Estimates from a network trained on simulations for known or invented materials

At the ML-DFT-r2SCAN level, Ni<sub>12</sub>Si<sub>6</sub>Sr (R-3m, #166) shows a Debye-averaged speed of sound of 3.59 km s⁻¹.
According to ML-DFT-r2SCAN, SrAsBr7 (P-1) has a Debye-averaged speed of sound of 1.27 km s⁻¹.
According to ML-r2SCAN+U+rVV10, I<sub>5</sub>MnRb<sub>3</sub> (I4/mcm, #140) has a Debye-averaged speed of sound of 1.45 km s⁻¹.
At the ML-DFT-r2SCAN level, AuIrSe<sub>2</sub> (P6<sub>3</sub>/mmc, #194) shows a Debye-averaged speed of sound of 1.97 km s⁻¹.
At the ML-r2SCAN+U level, Ca2ZrVO6 (P21/c) shows a Debye-averaged speed of sound of 5.14 km s⁻¹.
At the ML-r2SCAN+rVV10 level, MgP<sub>4</sub>Sb<sub>4</sub>Sn<sub>4</sub>Zn<sub>3</sub> (P6<sub>3</sub>/mmc, #194) shows a Debye-averaged speed of sound of 2.59 km s⁻¹.
At the ML-DFT-r2SCAN level, In<sub>8</sub>LaRh<sub>4</sub> (I4/mmm, #139) shows a Debye-averaged speed of sound of 2.50 km s⁻¹.
According to ML-DFT-r2SCAN, Cu<sub>3</sub>MgRhScZn<sub>2</sub> (Fmmm, #69) has a Debye-averaged speed of sound of 2.82 km s⁻¹.
According to ML-DFT-r2SCAN, Ga<sub>2</sub>Ni<sub>9</sub>Y (P4/mmm, #123) has a Debye-averaged speed of sound of 3.33 km s⁻¹.
At the ML-DFT-r2SCAN level, La3MnMg3Si2 (P-62m) shows a Debye-averaged speed of sound of 3.18 km s⁻¹.
According to ML-DFT-r2SCAN, AlO<sub>4</sub>PtRh (C2, #5) has a Debye-averaged speed of sound of 3.48 km s⁻¹.
According to ML-DFT-r2SCAN, CuMoPd<sub>4</sub> (Pmmm, #47) has a Debye-averaged speed of sound of 2.95 km s⁻¹.
At the ML-DFT-r2SCAN level, Al<sub>2</sub>NbPt (P4/mmm, #123) shows a Debye-averaged speed of sound of 3.21 km s⁻¹.
At the ML-DFT-r2SCAN level, NNb<sub>3</sub>Zn<sub>3</sub> (Fd-3m, #227) shows a Debye-averaged speed of sound of 4.10 km s⁻¹.
According to ML-DFT-r2SCAN, HgPbY (P-62m, #189) has a Debye-averaged speed of sound of 1.63 km s⁻¹.
At the ML-DFT-r2SCAN level, GaPdRuY<sub>2</sub> (Imm2, #44) shows a Debye-averaged speed of sound of 2.39 km s⁻¹.
According to ML-DFT-r2SCAN, Ga<sub>4</sub>LaO<sub>12</sub>Rh<sub>2</sub>Sc (R3m, #160) has a Debye-averaged speed of sound of 3.98 km s⁻¹.
At the ML-DFT-r2SCAN level, Ti6V6Ga2CuSn (P42/nnm) shows a Debye-averaged speed of sound of 3.51 km s⁻¹.
At the ML-DFT-r2SCAN level, Al<sub>14</sub>Mn<sub>2</sub>Pd<sub>8</sub>Ru<sub>7</sub> (Fm-3m, #225) shows a Debye-averaged speed of sound of 3.82 km s⁻¹.
At the ML-DFT-r2SCAN level, AgGa<sub>5</sub>Rh<sub>6</sub> (Cmmm, #65) shows a Debye-averaged speed of sound of 3.15 km s⁻¹.
According to ML-r2SCAN+U, CaFeO<sub>4</sub>Ti (P4<sub>1</sub>22, #91) has a Debye-averaged speed of sound of 4.01 km s⁻¹.
At the ML-DFT-r2SCAN level, BiMg<sub>4</sub>Pt (C2/c, #15) shows a Debye-averaged speed of sound of 1.80 km s⁻¹.
According to ML-DFT-r2SCAN, Bi2Te3 (I4/mmm) has a Debye-averaged speed of sound of 1.67 km s⁻¹.
At the ML-DFT-r2SCAN level, B<sub>2</sub>GaO<sub>5</sub>Ta<sub>2</sub> (P4/mbm, #127) shows a Debye-averaged speed of sound of 3.36 km s⁻¹.
According to ML-DFT-r2SCAN, Ba2Ni6P3 (P3m1) has a Debye-averaged speed of sound of 2.60 km s⁻¹.
According to ML-DFT-r2SCAN, Ga<sub>2</sub>MnMoO<sub>6</sub> (Fm-3m, #225) has a Debye-averaged speed of sound of 3.66 km s⁻¹.
According to ML-DFT-r2SCAN, CrGe<sub>3</sub>Sm (P6<sub>3</sub>/mmc, #194) has a Debye-averaged speed of sound of 2.88 km s⁻¹.
According to ML-DFT-r2SCAN, Ir<sub>2</sub>NiPt (I-4m2, #119) has a Debye-averaged speed of sound of 3.07 km s⁻¹.
At the ML-DFT-r2SCAN level, Ga<sub>4</sub>Ru<sub>2</sub>Sc<sub>3</sub> (I4<sub>1</sub>/amd, #141) shows a Debye-averaged speed of sound of 3.32 km s⁻¹.
According to ML-DFT-r2SCAN, AgLa<sub>4</sub>Si<sub>3</sub> (R-3m, #166) has a Debye-averaged speed of sound of 2.48 km s⁻¹.
At the ML-DFT-r2SCAN level, AgCaPt<sub>2</sub>Si<sub>2</sub> (Pmc2<sub>1</sub>, #26) shows a Debye-averaged speed of sound of 2.36 km s⁻¹.
According to ML-DFT-r2SCAN, O<sub>7</sub>Sr<sub>2</sub>V<sub>2</sub> (C2/m, #12) has a Debye-averaged speed of sound of 2.81 km s⁻¹.